* Cd3SiO5 (P42/mcm): ML-r²SCAN K0 128 GPa
* alumina (R-3c), Pd atom occupying an Al lattice site, defect formation energy minimized over growth conditions: ML-r2SCAN with HSE06 band edges (remark: further charges may be stable) energy of defect formation with the Fermi level at the gap centre 1.98 eV
* AsCsMoO8Zr (P3): ML-r²SCAN modulus of rigidity (G) 16.1 GPa
* BaCs2Se4Sn (P3121): ML-HSE predicted band-gap energy 2.85 eV
* F6MgMoRb (Imma): ML-r2SCAN+U hole effective mass 8.4 mₑ
* In2MgP4Si (I-4): ML-r2SCAN+rVV10 modulus of rigidity (G) 35.7 GPa
* RbNTeO3F4 (P-1): ML-HSE (remark: without LO-TO splitting) maximum zone-center phonon frequency (no LO-TO splitting) 1598 cm⁻¹
* Mn11O21V4 (P-3c1): ML-HSE predicted band-gap energy 2.05 eV
* Be3Ti on amorphous Al2O3 with 7 O/nm² between them: ML-r²SCAN (remark: a learned potential made the glass; this method failed a lab check) effective work function (EWF) 3.90 eV
* C2H4N2O4 (P-1), Zr on C's site, in the growth that favours it most: ML-r2SCAN with HSE06 band edges (remark: further charges may be stable) energy of defect formation with the Fermi level at the gap centre 3.58 eV
* BiCuO4Ti (Cc): ML-r²SCAN modulus of rigidity (G) 33.6 GPa
* amorphous Hf70Al30 oxynitride with 25% N: ML-r²SCAN (remark: a learned potential made the glass) static relative permittivity 18.6